Estimated by a model fitted to DFT

With estimated r2SCAN+rVV10, we obtain for Cmcm ScGe(111) on R-3m Ti5Al2C3(0001) a W_sep of 3.29 J/m2.
Calculations on cubic CoAl(110) with a hexagonal Co(10-10) overlayer with estimated r2SCAN+rVV10 yield a W_sep of 4.14 J/m2.
Calculations on tetragonal SrHBr(001) with a cubic ZrMo2(100) overlayer with estimated r2SCAN+rVV10 (remark: this method failed a lab check: work of separation) yield a W_sep of 0.67 J/m2.
With estimated r2SCAN+rVV10, we obtain for orthorhombic SrSn(111) with a body-centered cubic W(110) overlayer a W_sep of 2.44 J/m2.
With estimated r2SCAN+rVV10, we obtain for tetragonal BaSrTi2O6(100) [perovskite (110)] with a NaCl-type KH(110) overlayer a W_sep of 0.75 J/m2.
With estimated r2SCAN+rVV10, we obtain for Fd-3m SrPd2(111) on Pm-3m SrTl(111) a W_sep of 1.92 J/m2.
With estimated r2SCAN+rVV10, we obtain for orthorhombic InS(010) with a cubic NiAl(110) overlayer (remark: this method failed a lab check: work of separation) a W_sep of 1.61 J/m2.
Calculations on orthorhombic Sr2SnS4(100) with an orthorhombic LiC(011) overlayer with estimated r2SCAN+rVV10 yield a W_sep of 0.53 J/m2.
With estimated r2SCAN+rVV10, we obtain for orthorhombic Na2PtO2(001) with a zinc-blende BN(110) overlayer a W_sep of 0.71 J/m2.
With estimated r2SCAN+rVV10, we obtain for rhombohedral CaPdF6(01-12) with a cubic TiRu(110) overlayer (remark: this method failed a lab check: work of separation) a W_sep of 4.43 J/m2.
Calculations on cubic Fe(110) with a hexagonal Nb3Se4(10-10) overlayer with estimated r2SCAN+rVV10 yield a W_sep of 1.99 J/m2.
Calculations on tetragonal SrGa4(112) with a tetragonal MoSi2(001) overlayer with estimated r2SCAN+rVV10 yield a W_sep of 2.09 J/m2.